ML-GGA-PBEsol predicts that the (0001) surface of Y2Be3InSi11 (P-3m1) has a work function Φ of 4.46 eV.